Estimated by a model fitted to DFT

{"compound": "zinc-blende InP", "system": "first-neighbour pair formed by Ga occupying one In site and Se occupying one P site", "method": "ML-predicted HSE06", "binding energy of the complex formed via Ga_In(0) + Se_P(+1) → Ga_In–Se_P(+1) [eV]": -0.01}
{"compound": "bulk 2H-WS2", "system": "nearest-neighbour pair of Lu occupying one W site and substitutional Ta on the W site", "method": "ML-HSE06", "binding energy (positive if they attract) (Lu_W(-1) + Ta_W(-1) + h⁺ → Lu_W–Ta_W(-1)) [eV]": -0.18}